Estimates from a network trained on simulations for materials that may not exist (not simulated directly).

When CuCsPSe3 (space group P2_1/c, No. 14) (temperature: 300) is calculated with ML-DFT-r2SCAN, the Tr(κ_L)/3 of the isotopically pure material at 300 K (BTE, r2SCAN functional) is 0.4 W m-1 K-1.
When Sr2BiO2(AsO4) (space group Cmc21) is calculated with ML-DFT-r2SCAN, the Tr(κ_L)/3 of the isotopically pure material at 300 K (BTE, r2SCAN functional) is 1.6 W m-1 K-1.
When BaSrSiCl2O3 (space group P422) (at 300 K) is calculated with ML-DFT-r2SCAN, the lattice contribution to thermal conductivity in the isotopically pure limit is 1.1 W m-1 K-1.
When IrBiSe3 (space group P-31c, No. 163) (absolute temperature 300 K) is calculated with ML-r²SCAN+rVV10, the lattice contribution to thermal conductivity in the isotopically pure limit is 5 W m-1 K-1.
We ran ML-r²SCAN+rVV10 on RbTiCdAs2 (space group Pmmn) (at 300 K) and found that its lattice contribution to thermal conductivity in the isotopically pure limit is 1.8 W m-1 K-1.
We ran ML-DFT-r2SCAN on TiHf2O6 (space group Pbcn, No. 60) (absolute temperature 300 K) and found that its lattice contribution to thermal conductivity in the isotopically pure limit is 4 W m-1 K-1.
We ran ML-DFT-r2SCAN on Al2WS6 (space group P42/mnm) (at 300 K) and found that its lattice contribution to thermal conductivity in the isotopically pure limit is 7 W m-1 K-1.
We ran ML-r²SCAN+U on NaLiSi6Ag6O16 (space group Cm, No. 8) (absolute temperature 300 K) and found that its lattice contribution to thermal conductivity in the isotopically pure limit is 1.0 W m-1 K-1.
When GaCoHgS4 (space group Imma, No. 74) (absolute temperature 300 K) is calculated with ML-DFT-r2SCAN, the lattice contribution to thermal conductivity in the isotopically pure limit is 3 W m-1 K-1.
When nickel(II) metaphosphate (NiP2O6) (space group P-31m, No. 162) is calculated with ML-DFT-r2SCAN, the Tr(κ_L)/3 of the isotopically pure material at 300 K (BTE, r2SCAN functional) is 24 W m-1 K-1.
When LaMg2Si2Ag7S11 (space group P222, No. 16) (absolute temperature 300 K) is calculated with ML-DFT-r2SCAN, the lattice contribution to thermal conductivity in the isotopically pure limit is 0.4 W m-1 K-1.
We ran ML-DFT-r2SCAN on PtCaSc2O6 (space group P2_1/c, No. 14) (absolute temperature 300 K) and found that its lattice contribution to thermal conductivity in the isotopically pure limit is 4 W m-1 K-1.
We ran ML-DFT-r2SCAN on Dy2SrS4 (space group Pnma, No. 62) (absolute temperature 300 K) and found that its lattice contribution to thermal conductivity in the isotopically pure limit is 2.4 W m-1 K-1.
We ran ML-DFT-r2SCAN on GaNaGe2O6 pyroxene and found that its Tr(κ_L)/3 of the isotopically pure material at 300 K (BTE, r2SCAN functional) is 4 W m-1 K-1.
We ran ML-DFT-r2SCAN on Y3NaGeSe7 (space group P6_3, No. 173) (absolute temperature 300 K) and found that its lattice contribution to thermal conductivity in the isotopically pure limit is 1.1 W m-1 K-1.
We ran ML-r²SCAN+rVV10 on Hf2La2O5S2 (space group I4/mmm, No. 139) (absolute temperature 300 K) and found that its lattice contribution to thermal conductivity in the isotopically pure limit is 9 W m-1 K-1.
When Ca2BaO3 (space group P-3m1, No. 164) (absolute temperature 300 K) is calculated with ML-DFT-r2SCAN, the lattice contribution to thermal conductivity in the isotopically pure limit is 4 W m-1 K-1.
When cubic spinel zinc aluminum sulfide is calculated with ML-r²SCAN+rVV10, the Tr(κ_L)/3 of the isotopically pure material at 300 K (BTE, r2SCAN functional) is 13 W m-1 K-1.
We ran ML-r²SCAN+rVV10 on HgGe6Se7 (space group R3) (temperature: 300) and found that its Tr(κ_L)/3 of the isotopically pure material at 300 K (BTE, r2SCAN functional) is 0.9 W m-1 K-1.
We ran ML-r²SCAN+rVV10 on Bi2GaKRb2 (space group Ibam, No. 72) (absolute temperature 300 K) and found that its lattice contribution to thermal conductivity in the isotopically pure limit is 0.7 W m-1 K-1.
We ran ML-r²SCAN+rVV10 on NaC6O2Br4 (space group P2_1/c, No. 14) (absolute temperature 300 K) and found that its lattice contribution to thermal conductivity in the isotopically pure limit is 1.0 W m-1 K-1.
We ran ML-DFT-r2SCAN on OsFeTiSi (space group F-43m, No. 216) and found that its Tr(κ_L)/3 of the isotopically pure material at 300 K (BTE, r2SCAN functional) is 29 W m-1 K-1.
When TlAgSO4 (space group P63) (temperature: 300) is calculated with ML-DFT-r2SCAN, the Tr(κ_L)/3 of the isotopically pure material at 300 K (BTE, r2SCAN functional) is 0.5 W m-1 K-1.
When Al3Zn3N5 (space group C2/c, No. 15) is calculated with ML-DFT-r2SCAN, the Tr(κ_L)/3 of the isotopically pure material at 300 K (BTE, r2SCAN functional) is 8 W m-1 K-1.
When Zn2Sn2Sb3P (space group C2) (at 300 K) is calculated with ML-r²SCAN+rVV10, the lattice contribution to thermal conductivity in the isotopically pure limit is 11 W m-1 K-1.
We ran ML-DFT-r2SCAN on BaMgSn (space group Pc) and found that its Tr(κ_L)/3 of the isotopically pure material at 300 K (BTE, r2SCAN functional) is 1.8 W m-1 K-1.
When KBiSn2O6 (space group C2/c) is calculated with ML-DFT-r2SCAN, the Tr(κ_L)/3 of the isotopically pure material at 300 K (BTE, r2SCAN functional) is 1.9 W m-1 K-1.
We ran ML-r²SCAN+rVV10 on CuNbO4H (space group Pnma, No. 62) (absolute temperature 300 K) and found that its lattice contribution to thermal conductivity in the isotopically pure limit is 4 W m-1 K-1.
We ran ML-r²SCAN+rVV10 on MoTeS (space group R3m) (at 300 K) and found that its lattice contribution to thermal conductivity in the isotopically pure limit is 33 W m-1 K-1.
We ran ML-DFT-r2SCAN on IrZrLiSi (space group F-43m, No. 216) (absolute temperature 300 K) and found that its lattice contribution to thermal conductivity in the isotopically pure limit is 10 W m-1 K-1.
When TiCu4Ge2S7 (space group C2, No. 5) (absolute temperature 300 K) is calculated with ML-DFT-r2SCAN, the lattice contribution to thermal conductivity in the isotopically pure limit is 4 W m-1 K-1.
We ran ML-DFT-r2SCAN on Ga4CaSe7 (space group R3m, No. 160) (temperature: 300) and found that its Tr(κ_L)/3 of the isotopically pure material at 300 K (BTE, r2SCAN functional) is 2.0 W m-1 K-1.